Machine-learning estimates, not calculations

ML-r2SCAN+rVV10 run on B (11-20) [R-3m]/Pr2O2Te (101) [I4/mmm] interface finished: separation work = 1.44 J/m²